Estimated by a model fitted to DFT

monoclinic Bi₂O₃ (101̄)/cubic NaCl (100) was studied in ML-estimated r2SCAN+rVV10, where its interfacial work of separation equals 0.3 J m-2. Pm-3m YbPd(110) on I41md TaP(101) was studied in ML-estimated r2SCAN+rVV10, where its interfacial work of separation equals 2.6 J m-2. orthorhombic Na₃AgO₂ (001)/hexagonal ZnO (112̄0) was studied in ML-estimated r2SCAN+rVV10, where its interfacial work of separation equals 1.3 J m-2. Within ML-estimated r2SCAN+rVV10, cubic Rb₂TeCl₆ (110)/cubic Y₂Ti₂O₇ (110) is found to have an interfacial work of separation of 0.5 J m-2. Within ML-estimated r2SCAN+rVV10, cubic LiTl (111)/cubic Ta (111) is found to have an interfacial work of separation of 3.1 J m-2. Within ML-estimated r2SCAN+rVV10, cubic LaMg₃ (110)/cubic ZrMo₂ (110) is found to have an interfacial work of separation of 3 J m-2. Within ML-estimated r2SCAN+rVV10, tetragonal YB₄ (110)/tetragonal LaOCl (001) (remark: this method failed a lab check: work of separation) is found to have an interfacial work of separation of 0.9 J m-2. Pm-3m YbHg(110) on Cmc21 Si2N2O(110) was studied in ML-estimated r2SCAN+rVV10 (remark: this method failed a lab check: work of separation), where its interfacial work of separation equals 2.3 J m-2. cubic Nb₃Al₂C (110)/cubic Ti₃InN (110) was studied in ML-estimated r2SCAN+rVV10, where its interfacial work of separation equals 4.5 J m-2. orthorhombic ZrSi (010)/rhombohedral RbSmO₂ (101̄4) was studied in ML-estimated r2SCAN+rVV10 (remark: this method failed a lab check: work of separation), where its interfacial work of separation equals 1 J m-2. Within ML-estimated r2SCAN+rVV10, Im-3m Fe(111) on P21/m TiS3(001) (remark: this method failed a lab check: work of separation) is found to have an interfacial work of separation of 2.2 J m-2. I4/mmm In(110) on P6222 NbGe2(10-11) was studied in ML-estimated r2SCAN+rVV10, where its interfacial work of separation equals 1.7 J m-2. Within ML-estimated r2SCAN+rVV10, hexagonal Hf₂S (0001)/orthorhombic SiSe₂ (100) (remark: this method failed a lab check: work of separation) is found to have an interfacial work of separation of 2.7 J m-2. tetragonal Ba₂ZrO₄ (001)/cubic K₂Te (111) was studied in ML-estimated r2SCAN+rVV10, where its interfacial work of separation equals 0.3 J m-2. P63/mmc Mo2GaC(0001) on Pnma CoB(001) was studied in ML-estimated r2SCAN+rVV10, where its interfacial work of separation equals 6.4 J m-2. C2/m Ga2O3(100) on Fd-3m Ge(110) was studied in ML-estimated r2SCAN+rVV10, where its interfacial work of separation equals 0.4 J m-2. Within ML-estimated r2SCAN+rVV10, rhombohedral SbI₃ (101̄1)/tetragonal CaWO₄ (001) is found to have an interfacial work of separation of 0.3 J m-2. Within ML-estimated r2SCAN+rVV10, tetragonal ZrSiSe (001)/orthorhombic GdAlO₃ (001) (remark: this method failed a lab check: work of separation) is found to have an interfacial work of separation of 0.5 J m-2. Within ML-estimated r2SCAN+rVV10, Pnma GaO2H(100) on Fm-3m ZrO2(110) is found to have an interfacial work of separation of 1.3 J m-2. Within ML-estimated r2SCAN+rVV10, P4/mmm MnPd(101) on R-3m AgScO2(0001) (remark: this method failed a lab check: work of separation) is found to have an interfacial work of separation of 2 J m-2. cubic YbIn (100)/orthorhombic ZrSi₂ (010) was studied in ML-estimated r2SCAN+rVV10, where its interfacial work of separation equals 3.1 J m-2. Within ML-estimated r2SCAN+rVV10, I4/mmm ZrAl3(101) on P63/mmc Ti2AlN(0001) is found to have an interfacial work of separation of 3.7 J m-2. cubic ZnTe (111)A/trigonal BaMg₂P₂ (0001) was studied in ML-estimated r2SCAN+rVV10, where its interfacial work of separation equals 0.9 J m-2. cubic CoSi₂ (110)/rhombohedral CaSnF₆ (011̄2) was studied in ML-estimated r2SCAN+rVV10 (remark: this method failed a lab check: work of separation), where its interfacial work of separation equals 0.7 J m-2.